None of the values below was calculated or measured; each is a machine-learned estimate of what the named method would yield. Some random noise has been added.

Within the ML-predicted DFT-r2SCAN approximation, the interfacial dopant segregation energy for the Ru_i defect at the W/Ge(110) interface (remark: an idealized interface) takes the value about -3.1 eV.
The dopant segregation energy obtained with ML-predicted DFT-r2SCAN for an extra Al atom between lattice sites located at the Si(111)/ScRu (relaxed from COD 1523180) boundary (remark: an idealized interface) is about -2.4 eV.
Question: For one Ga atom in place of a host Si atom at the boundary between Si(001) and a film of V3Ge (remark: an idealized interface), what is the segregation energy (minimum dopant energy over interface sites minus its energy within the semiconductor) in ML-predicted DFT-r2SCAN? Answer: -0.9 eV.
In the ML-predicted DFT-r2SCAN description of the a-Zr0.6Tm0.4O1.54N0.17/Si(001) interface with the Cl_i defect (remark: an idealized interface; a learned potential made the glass), the best-site segregation energy (interface minus semiconductor interior) is -4.2 eV.
Our ML-predicted DFT-r2SCAN estimate of the interface segregation energy (lowest-energy interface site minus semiconductor bulk site) for the Au interstitial at the Si(001) face beneath a layer of Ni3Ge (Cu3Au type) (remark: an idealized interface) is -1.78 eV.
As for an interface between Y and Si(110) containing substitutional Al (remark: an idealized interface), the segregation energy (dopant energy at the best interface site minus that inside the semiconductor) with ML-predicted DFT-r2SCAN comes out at -0.6 eV.
Q: What is the ML-predicted DFT-r2SCAN solute segregation energy (energy with the dopant at its preferred interface site less that with it in the semiconductor) for the a-La2O3/Si(001) interface with an interstitial Ni atom (remark: an idealized interface; a learned potential made the glass)? A: 0.1 eV.
Note on the As_Si substitutional defect at the boundary between SiGe(001) and a film of ZrGe2 (C49) (remark: an idealized interface): interfacial segregation energy (energy at the preferred interface site, taking the semiconductor interior as zero) with ML-predicted DFT-r2SCAN is about -0.41 eV.
The ML-predicted DFT-r2SCAN number for the interface segregation energy (referenced to the dopant inside the semiconductor, negative if the best interface site attracts it) of the S interstitial at the interface between Rh and Si(001) (remark: an idealized interface) is -2.2 eV.
The predicted bulk-to-interface transfer energy (dopant energy at the best interface site minus that in the semiconductor) for one Ru atom in an interstitial position placed at the a-Ta0.7La0.3O2.2-on-Si(001) interface (remark: an idealized interface; a learned potential made the glass), using ML-predicted DFT-r2SCAN, is about -0.6 eV.
At the ML-predicted DFT-r2SCAN level, the dopant segregation energy for the Ti interstitial located at the Si(111)/Hf5Ge3 (Mn5Si3 type) boundary (remark: an idealized interface) is -2.4 eV.
Density functional theory with ML-predicted DFT-r2SCAN puts the solute segregation energy (energy with the dopant at its preferred interface site less that with it in the semiconductor) for an interstitial Ni atom at an interface site in the a-Y0.9Hf0.1O1.55/SiGe3(001) stack (remark: an idealized interface; a learned potential made the glass) at about -0.13 eV.
At the ML-predicted DFT-r2SCAN level, the segregation energy (best interface site versus semiconductor bulk, negative values favour pile-up) for the Mg-on-Ge substitution at the Hf2Si/Ge(001) interface (remark: an idealized interface) is -1.8 eV.
